Surrogate-model predictions

Crystal & Functional & Interfacial work of separation [J/m^2] \\
\hline
cubic RbAu (100)/cubic AlP (110) interface & ML-r2SCAN+rVV10 & 1.15 \\